Surrogate-model predictions

Cmcm FeAl6(100) on P42/mnm IrO2(100) was studied in ML-predicted r2SCAN+rVV10, where its work of separation equals 4.68 J/m².
Within ML-predicted r2SCAN+rVV10, a cubic TiN(100)/cubic YIr2(100) junction is found to have a work of separation of 2.12 J/m².
a cubic CoSi2(110)/tetragonal InGaSb2(112) [zincblende (110)] junction was studied in ML-predicted r2SCAN+rVV10 (remark: this method failed a lab check: work of separation), where its work of separation equals 1.55 J/m².
Within ML-predicted r2SCAN+rVV10, Fm-3m Pb(100) on Fm-3m InTe(100) is found to have a work of separation of 0.64 J/m².
Within ML-predicted r2SCAN+rVV10, I4/mmm WSi2(101) on P6/mmm ZrB2(0001) is found to have a work of separation of 4.53 J/m².
R-3m KLaTe2(01-12) on I-42d CuGaS2(101) was studied in ML-predicted r2SCAN+rVV10, where its work of separation equals 0.73 J/m².
Within ML-predicted r2SCAN+rVV10, Im-3m Na(110) on Fm-3m CdO(100) (remark: this method failed a lab check: work of separation) is found to have a work of separation of 1.02 J/m².
Within ML-predicted r2SCAN+rVV10, Pbcn W2C(101) on P21/m V2O5(001) (remark: this method failed a lab check: work of separation) is found to have a work of separation of 3.48 J/m².